K2MgSb(SH)S3 in P-1 was studied in ML-r²SCAN+rVV10, where its C11 equals 42 GPa.
Within ML-DFT-r2SCAN, SrCuP in P4/nmm is found to have a Weiss temperature of 10 K.
Within ML-r²SCAN+rVV10, Y3ThP4 in Cmmm is found to have a R at the reflectance dip of 28.0 %.
IrPd14Sb in Amm2 was studied in ML-DFT-r2SCAN, where its degree of spin polarisation at the Fermi energy equals -43 %.
Within ML-DFT-r2SCAN, Pd2Ga3Sb in Cmcm is found to have a lightness in the CIE L*a*b* color space of 83.8.
Within ML-DFT-r2SCAN, Pu4Zn2CN in P-3m1 is found to have a ρ_0λ along the best axis of 25.5 ×10⁻¹⁶ Ω m².
Within ML-DFT-r2SCAN, Ba2Os2Al in Immm is found to have a density of states at the Fermi level of 0.600 per eV per atom.
Within ML-r²SCAN+rVV10, K2Sr2US6 in C2/m is found to have a hole DOS effective mass of 4.5 m0.
La2CaZrP4 in P2/m was studied in ML-DFT-r2SCAN, where its interband ε_2 at 1.25 eV equals 13.2.
Within ML-r²SCAN with HSE06's shift, a-BiZrTaOx (Bi:Zr:Ta = 48:38:14) (remark: a learned potential made the glass; this method failed a lab check) is found to have a refractive index n at λ = 633 nm of 2.294.
Zr3CTe3 in P3 was studied in ML-r²SCAN+rVV10, where its plasma frequency along the direction where it is highest equals 2.37 eV.
Li2TaHfS4 in P-6m2 was studied in ML-DFT-r2SCAN, where its DOS(E_F) equals 0.286 per eV per atom.
Within ML-DFT-r2SCAN, Cu2CrTeSe2 in Cmc2_1 is found to have a cohesive energy with SOC of 3.32 eV per atom.
Within ML-DFT-r2SCAN, Sc4ZnAl3 in Pmm2 is found to have an energy width ΔE of the hyperbolic window of 0.000 eV.
Mg2VI6 in C2/m was studied in ML-r²SCAN+U+rVV10, where its energy separation to the next conduction band of the same spin equals 0.04 eV.
Within ML-DFT-r2SCAN, BaYAu4P4 in P4/mmm is found to have a C_abs/V of a small sphere in water (700–1350 nm) of 6.82 μm²/μm³.